Estimates for ideal, clean interfaces

P63/mmc Ho(0001) on I41md TaP(103) by estimated r2SCAN+rVV10 => interface separation energy 3.3 J/m2
ZnSnAs2(110) [I-42d] grown on CuAlO2(01-12) [R-3m] by estimated r2SCAN+rVV10 => interface separation energy 0.7 J/m2
CoGa(110) [Pm-3m] grown on LaSn3(100) [Pm-3m] by estimated r2SCAN+rVV10 => interface separation energy 2.1 J/m2
MgB2(10-10) [P6/mmm] grown on PtSe2(0001) [P-3m1] by estimated r2SCAN+rVV10 => interface separation energy 1.2 J/m2
Bi(01-12) [R-3m] grown on MgB2(10-11) [P6/mmm] by estimated r2SCAN+rVV10 => interface separation energy 1.3 J/m2
Pnma CaTiO3(001) on Pnma CaSnO3(001) by estimated r2SCAN+rVV10 => interface separation energy 3 J/m2
YCo5(10-10) [P6/mmm] grown on LaPb3(100) [Pm-3m] by estimated r2SCAN+rVV10 => interface separation energy 2.7 J/m2
Rh(111) on Ta-ended TaB2(0001) (aluminium diboride structure) by estimated r2SCAN+rVV10 (remark: this method has passed no lab check, and failed one on pairs that react) => work of interfacial separation per unit area 6.2 J/m2
BaMoO3(100) [Pm-3m] grown on LaPd3(110) [Pm-3m] by estimated r2SCAN+rVV10 => interface separation energy 2.2 J/m2
Cu6Sn5(100) [C2/c] grown on ScPt(110) [Pm-3m] by estimated r2SCAN+rVV10 => interface separation energy 2.1 J/m2
NiAl(110) [Pm-3m] grown on RhTe(10-10) [P63/mmc] by estimated r2SCAN+rVV10 => interface separation energy 1.9 J/m2
Ta2C(0001) [P-3m1] grown on Pd4S(100) [P-421c] by estimated r2SCAN+rVV10 => interface separation energy 5 J/m2
InGaN2(010) [Pmc21] [wurtzite (10-10)] grown on MgF2(101) [P42/mnm] by estimated r2SCAN+rVV10 => interface separation energy 0.7 J/m2
VN(100) [Fm-3m] grown on Ag2SeO4(011) [Fddd] by estimated r2SCAN+rVV10 (remark: this method failed a lab check: work of separation) => interface separation energy 1 J/m2
Cu2SnTe3(010) [Imm2] grown on Ta2B(001) [I4/mcm] by estimated r2SCAN+rVV10 => interface separation energy 2.5 J/m2
VN(100) [Fm-3m] grown on Pt2Si(112) [I4/mmm] by estimated r2SCAN+rVV10 => interface separation energy 1.6 J/m2
Si3N4(0001) [P63/m] grown on La2O3(0001) [P-3m1] by estimated r2SCAN+rVV10 => interface separation energy 3.3 J/m2
RuO2(100) [P42/mnm] grown on Cr3Si(110) [Pm-3n] by estimated r2SCAN+rVV10 => interface separation energy 6.1 J/m2
HoTl(111) [Pm-3m] grown on TiAl3(001) [I4/mmm] by estimated r2SCAN+rVV10 => interface separation energy 2.3 J/m2
Fm-3m HfN(100) on P-3m1 Hf2N2S(0001) by estimated r2SCAN+rVV10 (remark: this method failed a lab check: work of separation) => interface separation energy 2.3 J/m2
Mo(110) [Im-3m] grown on MoP(10-11) [P-6m2] by estimated r2SCAN+rVV10 => interface separation energy 4.7 J/m2
6H SiC(0001)A grown on MgCl2(0001) [P-3m1] by estimated r2SCAN+rVV10 => interface separation energy 0.2 J/m2
BiVO4(010) [C2/c] grown on C(100) [Fd-3m] by estimated r2SCAN+rVV10 => interface separation energy 1.4 J/m2
Mg(0001) [P63/mmc] grown on VIr3(110) [Pm-3m] by estimated r2SCAN+rVV10 => interface separation energy 3.7 J/m2